1. Ga0.9375Al0.0625As/AlP0.0625As0.9375, coherently strained to (110)-oriented GaAs: ML-HSE06 + spin-orbit coupling (remark: this method failed a lab check) hole barrier from the first layer into the second 0.58 eV
2. ZnS0.375Se0.25Te0.375/In0.5625Ga0.4375As0.5625P0.4375, coherently strained to (001)-oriented In0.0625Al0.9375As: ML-HSE06 + spin-orbit coupling (remark: this method failed a lab check) hole barrier from the first layer into the second -0.36 eV
3. In0.3125Al0.6875N0.3125P0.6875/In0.375Al0.375Ga0.25As, coherently strained to (001)-oriented AlAs0.5625Sb0.4375: ML-HSE06 + spin-orbit coupling (remark: this method failed a lab check) hole barrier from the first layer into the second -0.35 eV
4. InSb0.125As0.875/Al0.75In0.25Sb, coherently strained to (110)-oriented InAs0.6875Sb0.3125: ML-HSE06 + spin-orbit coupling (remark: this method failed a lab check) hole barrier from the first layer into the second -0.16 eV
5. Zn0.375Mg0.625S0.5Te0.5/Zn0.125Cd0.1875Mg0.6875Se on Zn0.375Cd0.625Se(001): ML-HSE06 + spin-orbit coupling (remark: this method failed a lab check) hole barrier from the first layer into the second 0.74 eV
6. CdSe0.4375S0.5625/Ga0.3125In0.6875P, coherently strained to (001)-oriented GaAs: ML-HSE06 + spin-orbit coupling (remark: this method failed a lab check) hole barrier from the first layer into the second -0.52 eV
7. Ga0.875In0.125Sb/In0.4375Al0.5625As0.3125P0.1875Sb0.5, coherently strained to (001)-oriented InP: ML-HSE06 + spin-orbit coupling (remark: this method failed a lab check) hole barrier from the first layer into the second 0.70 eV
8. Si/Ge0.78125Si0.21875, coherently strained to (001)-oriented Si0.96Ge0.04: ML-HSE06 + spin-orbit coupling (remark: this method failed a lab check) hole barrier from the first layer into the second -0.80 eV
9. MgSe/AlAs, coherently strained to (110)-oriented GaAs: ML-HSE06 + spin-orbit coupling (remark: this method failed a lab check) hole barrier from the first layer into the second -1.43 eV
10. Ga0.8125Al0.1875N/Ga0.625In0.375N, coherently strained to (10−10)-oriented GaN: ML-HSE06 + spin-orbit coupling (remark: this method failed a lab check) hole barrier from the first layer into the second -0.46 eV
11. In0.1875Ga0.8125As0.6875Sb0.3125/Al0.9375Ga0.0625As0.625P0.375, coherently strained to (001)-oriented GaSb: ML-HSE06 + spin-orbit coupling (remark: this method failed a lab check) hole barrier from the first layer into the second 0.62 eV
12. In0.5Al0.125Ga0.375As/Ga0.5In0.5As, coherently strained to (001)-oriented InP: ML-HSE06 + spin-orbit coupling (remark: this method failed a lab check) hole barrier from the first layer into the second -0.07 eV